Surrogate-model predictions

| Formula | Space group | Case | Functional | Remark | (0/2-) transition level above the valence band [eV] |
|---|---|---|---|---|---|
| monoclinic HfO2 | P21/c | La on Hf's site next to interstitial Na | estimated hybrid DFT (HSE06) | shallow levels aren't counted | 5.63 |